Within ML-r²SCAN+rVV10 with HSE06 band edges, 3C-Ag(111) on trigonal silica(10-10), fit 2 (remark: this method failed a lab check) is found to have an electron barrier of 3.9 eV.

ZrAg3In (Cmcm) was studied in ML-r²SCAN, where its plasma frequency equals 3.6 eV.

Within ML-r²SCAN+U, ScMn₄Nb₂BiO₁₂ (Fdd2) is found to have a mean electron mass of 1.5 electron masses.

BaO₃Ca₃ (R-3) was studied in ML-r²SCAN, where its shear modulus equals 35 GPa.